# Approximate values from a learned model for possibly hypothetical materials (not calculations)

BaDy2BeO5 [P21/c] by ML-r2SCAN (remark: 4f levels left out) → predicted Eg^dir 4.62 eV